Surrogate-model predictions

## α-Al2O3, Li on Al's site next to a vacancy of O
ML-predicted HSE06 results
binding energy of the -2 complex: 0.24 eV

## α-quartz SiO2, C at an interstitial site adjacent to a single N atom replacing O
ML-predicted HSE06 results
binding energy of the complex formed via N_O(-1) + C_i(-2) → N_O–C_i(-3): -1.06 eV